Surrogate-model predictions for real and hypothetical materials (not first-principles results)

Crystal; Functional; Interface energy per unit area [J/m2]
α-Ga₂O₃(0001) with a Zr₅Si₃ overlayer; ML-r²SCAN; -3.47